Output of a DFT surrogate for known or invented materials

Y₆Mo₃C₈ [P3̄1m, trigonal] | ML-r²SCAN | volume 15.2 Å³ per atom
CaScBiTe₂Se₂ [Fmm2, orthorhombic] | ML-r²SCAN | electron density of states mass 0.97 m_e
C₁₄H₁₀O₅ [P1̄, triclinic] | ML-r²SCAN+SOC | conduction spin splitting coefficient α 0.0000 eV Å
PaTi₃Ge₂S₂ [P2₁/c, monoclinic] | ML-r²SCAN | permittivity at 633 nm (ε2) 17.4
Sr2SiF8 [C2/m] | ML-r²SCAN | hole mass (along c) 5.8 m_e
K2CoU3O11 [R-3c], at 300 K | ML-r²SCAN+U | frequency below which heat is carried (90%) 323 cm-1
Mn₂FeNi₂Mo [P4/mbm, tetragonal] | ML-r²SCAN | vibrational free energy (50 K) 35.6 meV/atom
Cs₄CaNi₃Cl₁₂ [R3̄m, rhombohedral], at 300 K | ML-r²SCAN+U | lattice thermal diffusivity 0.62 mm²/s